Surrogate-model predictions

Within ML-r2SCAN+rVV10, P63mc ZnS(0001)A [4H polytype]/P63/mmc Li3P(0001) is found to have a work of separation of 0.61 J/m². Pnma SrNbO3(010)/I4/mmm SnF4(001) was studied in ML-r2SCAN+rVV10 (remark: this method failed a lab check: work of separation), where its work of separation equals 3.18 J/m². Pm-3m LaPd3(100)/Cmc21 Sr2Nb2O7(010) was studied in ML-r2SCAN+rVV10 (remark: this method failed a lab check: work of separation), where its work of separation equals 1.2 J/m². Within ML-r2SCAN+rVV10, P21/c Pt5Se4(001)/Fm-3m Ni(111) is found to have a work of separation of 2.39 J/m². Sc(0001) on Ni2B(112) (CuAl2 structure) was studied in ML-r2SCAN+rVV10 (remark: this method has passed no lab check, and failed one on pairs that react), where its work of separation equals 4.26 J/m². Within ML-r2SCAN+rVV10, P4/mmm CoPt(101)/F-43m GaP(111)A (remark: this method failed a lab check: work of separation) is found to have a work of separation of 2.13 J/m². Within ML-r2SCAN+rVV10, Cmcm YGe(111) on Fm-3m K2PtCl6(110) (remark: this method failed a lab check: work of separation) is found to have a work of separation of 1.42 J/m². Fm-3m Ag(100)/Pm-3m Ti3AlC(100) was studied in ML-r2SCAN+rVV10, where its work of separation equals 2.88 J/m². Cmcm CaTi2O4(001)/P41212 TeO2(100) was studied in ML-r2SCAN+rVV10 (remark: this method failed a lab check: work of separation), where its work of separation equals 2.29 J/m². Within ML-r2SCAN+rVV10, P63/mmc Sr(10-10)/Pnma PdGe(101) is found to have a work of separation of 2.17 J/m². Within ML-r2SCAN+rVV10, P63/mmc Cd(0001) on Pnma BiCuS2(001) (remark: this method failed a lab check: work of separation) is found to have a work of separation of 0.57 J/m². P63/mmc NbSe2(0001)/P63/mmc BaAgP(0001) was studied in ML-r2SCAN+rVV10 (remark: this method failed a lab check: work of separation), where its work of separation equals 0.92 J/m².